Output of a DFT surrogate for real and hypothetical materials (not first-principles results).

| compound | symmetry | theory | average electron effective mass [mₑ] |
|---|---|---|---|
| SnCdSBr2 | Cmcm, orthorhombic | ML-r²SCAN+rVV10 | 0.50 |
| MnAu2F8 | P-1, triclinic | ML-r²SCAN+rVV10 | 2.54 |
| manganese pyrovanadate | C2/m, monoclinic | ML-r²SCAN | 2.64 |
| TlYbCaSrS4 | P1, triclinic | ML-r²SCAN | 14.0 |
| Cd4GeSe6 | Cc, monoclinic | ML-r²SCAN+rVV10 | 0.145 |
| HfY2Rb2Te6 | C2/m, monoclinic | ML-r²SCAN+rVV10 | 0.62 |
| ordered Na0.625K0.375H | R-3m, rhombohedral | ML-r²SCAN+rVV10 | 0.54 |
| Sc2SrS4 | Fd-3m, cubic | ML-r²SCAN | 0.85 |
| In3AlScNdK4O11 | C2/m, monoclinic | ML-r²SCAN | 0.45 |
| C6H8O2 | C2/m, monoclinic | ML-r²SCAN+rVV10 | 3.0 |
| Ba12Te3Se3S4O2 | P2/m, monoclinic | ML-r²SCAN+rVV10 | 0.55 |
| K3AgP2O8 | Ibam, orthorhombic | ML-r²SCAN | 4.7 |